ML estimates for possibly hypothetical materials

P4/mmm FePt(100) on P-3m1 Ge2Sb2Te5(0001) | ML-r²SCAN+rVV10 with HSE06 band edges (remark: this method failed a lab check) | ΦBn 0.01 eV
hexagonal Hf(10-11)/tetragonal ZrSiO4(110) contact, lattice match 2 | ML-r²SCAN+rVV10 with HSE06 band edges (remark: this method failed a lab check) | ΦBn 1.27 eV
orthorhombic CrB(010)/cubic BAs(111)A contact, lattice match 3 | ML-r²SCAN+rVV10 with HSE06 band edges (remark: this method failed a lab check) | ΦBn 1.22 eV
Pm-3m ScPt(110) on Fm-3m SnF3(100) | ML-r²SCAN+rVV10 with HSE06 band edges (remark: this method failed a lab check) | ΦBn 0.82 eV
hexagonal Pm(0001)/orthorhombic FeSe2(101) contact | ML-r²SCAN+rVV10 with HSE06 band edges (remark: this method failed a lab check; 4f levels left out) | ΦBn 1.00 eV
tetragonal MnAl(001)/cubic Mg3P2(100) contact | ML-r²SCAN+rVV10 with HSE06 band edges (remark: this method failed a lab check) | ΦBn 0.51 eV
cubic YSb(100)/hexagonal AlN(11-20) contact | ML-r²SCAN+rVV10 with HSE06 band edges (remark: this method failed a lab check) | ΦBn 2.58 eV
hexagonal Re(10-10)/cubic Ge(111) contact | ML-r²SCAN+rVV10 with HSE06 band edges (remark: this method failed a lab check) | ΦBn 0.63 eV
cubic TiN(100)/cubic ZrCoBi(100) contact | ML-r²SCAN+rVV10 with HSE06 band edges (remark: this method failed a lab check) | ΦBn 0.33 eV
cubic Rh(110)/cubic Ag2O(110) contact | ML-r²SCAN+rVV10 with HSE06 band edges (remark: this method failed a lab check) | ΦBn 0.15 eV
rhombohedral Sb(0001)/rhombohedral AgScO2(01-12) contact | ML-r²SCAN+rVV10 with HSE06 band edges (remark: this method failed a lab check) | ΦBn 1.64 eV
cubic YPd3(110)/rhombohedral AgScO2(01-12) contact | ML-r²SCAN+rVV10 with HSE06 band edges (remark: this method failed a lab check) | ΦBn 1.09 eV
cubic TiW(111) [bcc (111)]/cubic Na2O(111) contact | ML-r²SCAN+rVV10 with HSE06 band edges (remark: this method failed a lab check) | ΦBn 0.29 eV
cubic NbN(100)/cubic SnTe(100) contact | ML-r²SCAN+rVV10 with HSE06 band edges (remark: this method failed a lab check) | ΦBn -0.05 eV
orthorhombic NiSb2(010)/hexagonal BN(0001) contact | ML-r²SCAN+rVV10 with HSE06 band edges (remark: this method failed a lab check) | ΦBn 3.30 eV
cubic Ag(100)/trigonal Pr2O2Se(0001) contact | ML-r²SCAN+rVV10 with HSE06 band edges (remark: this method failed a lab check; 4f levels left out) | ΦBn 1.42 eV
tetragonal CuAu(101)/cubic CuI(110) contact | ML-r²SCAN+rVV10 with HSE06 band edges (remark: this method failed a lab check) | ΦBn 1.72 eV
Pnma Ru2Si(001) on Fdd2 PdF4(100) | ML-r²SCAN+rVV10 with HSE06 band edges (remark: this method failed a lab check) | ΦBn 0.97 eV
hexagonal La(0001)/cubic Mg2Sn(110) contact | ML-r²SCAN+rVV10 with HSE06 band edges (remark: this method failed a lab check) | ΦBn 0.00 eV
hexagonal NbAu2(10-10)/orthorhombic Ca3VN3(010) contact | ML-r²SCAN+rVV10 with HSE06 band edges (remark: this method failed a lab check) | ΦBn 0.51 eV
tetragonal NbIr(110)/orthorhombic In4Se3(010) contact | ML-r²SCAN+rVV10 with HSE06 band edges (remark: this method failed a lab check) | ΦBn 0.14 eV
monoclinic TaSb2(20-1)/hexagonal MoS2(0001) contact | ML-r²SCAN+rVV10 with HSE06 band edges (remark: this method failed a lab check) | ΦBn 0.73 eV
cubic Al(100)/rhombohedral LaAlO3(10-14) contact | ML-r²SCAN+rVV10 with HSE06 band edges (remark: this method failed a lab check) | ΦBn 0.92 eV
orthorhombic CrB4(100)/cubic Cu3NbSe4(100) contact | ML-r²SCAN+rVV10 with HSE06 band edges (remark: this method failed a lab check) | ΦBn 0.79 eV